Rough figures, taken from calculations and perturbed at random

approximate HSE06 run on HfO2 (space group Pca21), Y substituting for Hf directly beside the H_i defect finished: +1/0 level, VBM-referenced = 0.82 eV
approximate HSE06 run on β-Ga2O3, chlorine at an oxygen site next to magnesium substituting for gallium finished: fixed-charge binding energy for Cl_O(+1) + Mg_Ga(0) → Cl_O–Mg_Ga(+1) = 0.26 eV
approximate HSE06 run on wurtzite GaN, complex of In on the Ga sublattice and the N vacancy at nearest-neighbour separation finished: binding energy evaluated at mid-gap = 1.1 eV
approximate HSE06 run on α-Al2O3, complex of an empty Al lattice site and substitutional F on the O site at nearest-neighbour separation (remark: v_Al can rearrange into a lower defect) finished: binding energy (positive if they attract) (F_O(+1) + v_Al(-3) → F_O–v_Al(-2)) = 1.72 eV
approximate HSE06 run on alpha-quartz SiO2 (space group P3221), 1NN complex of the Al_Si substitutional defect with an extra Cu atom between lattice sites finished: binding energy (positive if they attract) (Al_Si(-1) + Cu_i(+1) → Al_Si–Cu_i(0)) = 1.73 eV
approximate HSE06 run on zinc-blende SiGe (space group F-43m), B on Ge's site next to interstitial F, an ordered alloy (remark: B_Ge–F_i can rearrange into a lower defect; F_i can rearrange into a lower defect) finished: energy lowering upon pairing, B_Ge(-1) + F_i(-1) → B_Ge–F_i(-2) = -0.32 eV
approximate HSE06 run on 4H-SiC, Ge on the Si site beside B substituting for Si finished: ε(0/-1) − E_V = 0.43 eV
approximate HSE06 run on monoclinic ZrO2, complex of N at an O site and a H_i interstitial finished: thermodynamic +2/0 level above the valence band = 1.9 eV
approximate HSE06 run on HfZrO4 (space group Pc), Ga in place of one Hf atom paired with substitutional Y on the Hf sublattice, an ordered alloy (remark: the host may rearrange around Ga_Hf–Y_Hf(+2); the host may rearrange around Ga_Hf–Y_Hf(+1)) finished: +2/+1 charge-state transition energy above the VBM = 0.27 eV
approximate HSE06 run on wurtzite ZnO (space group P63mc), Ga at a site normally held by Zn directly beside a single Cl atom replacing O finished: neutral binding energy = -0.79 eV